Surrogate-model predictions

Copper-site tantalum next to copper-site tungsten (TaCu–WCu) in cuprite (Cu2O) was studied in estimated hybrid DFT (HSE06) (remark: shallow levels aren't counted), where its ε(3+/2+) − Ev equals 0.44 eV.